Surrogate-model predictions

BaMg2P2(0001) [P-3m1] with a platinum(100) [Fm-3m] overlayer
functional: surrogate r2SCAN+rVV10
remark: this method failed a lab check: work of separation
work of separation: 2.75 J/m²

Cmce Bi2TeO6(010) on I-4 Cu2ZnSnS4(001)
functional: surrogate r2SCAN+rVV10
work of separation: 1.08 J/m²

distrontium silicide (001) [Pnma] with an aluminum nitride (11-20) [P63mc] overlayer
functional: surrogate r2SCAN+rVV10
work of separation: 1.05 J/m²

pentaniobium trisilicide (110) [I4/mcm] with a nickel(110) [Fm-3m] overlayer
functional: surrogate r2SCAN+rVV10
work of separation: 4.47 J/m²